HfAl3C2B2 (No. 156)
functional: ML-r2SCAN
elastic tensor component C11: 418 GPa

Ca2Ni4ScAs3 (No. 115)
functional: ML-r2SCAN
elastic tensor component C11: 165 GPa

Zr2CuZn (No. 99)
functional: ML-r2SCAN
elastic tensor component C11: 162 GPa

YZrCo6B4 (No. 47)
functional: ML-r2SCAN
elastic tensor component C11: 428 GPa

SiAlO2 (R-3m)
functional: ML-r2SCAN
elastic tensor component C11: 355 GPa

Cr6NC3 (No. 38)
functional: ML-r2SCAN
elastic tensor component C11: 384 GPa

ScRh2NiGa2 (P-3m1)
functional: ML-r2SCAN
elastic tensor component C11: 276 GPa

SrMg2In2 (No. 129)
functional: ML-r2SCAN
elastic tensor component C11: 56 GPa

Sc2Ru5B2Sb (No. 127)
functional: ML-r2SCAN
elastic tensor component C11: 365 GPa

CsBC3ClF9 (No. 198)
functional: ML-r2SCAN
elastic tensor component C11: 15 GPa

Ba3Mg4BeSn5Sb10 (R-3m)
functional: ML-r²SCAN+rVV10
elastic tensor component C11: 65 GPa

Ba3Si5Au5 (P-1)
functional: ML-r2SCAN
elastic tensor component C11: 114 GPa

Ba3Co4As6Ir2 (No. 139)
functional: ML-r2SCAN
elastic tensor component C11: 149 GPa

In2PoSbPdPt2Rh (Pmn21)
functional: ML-r²SCAN+rVV10
elastic tensor component C11: 176 GPa

YMn6Sn6 (No. 191)
functional: ML-r2SCAN
elastic tensor component C11: 128 GPa

SrNiF4 (Cmc21)
functional: ML-r²SCAN+U
elastic tensor component C11: 157 GPa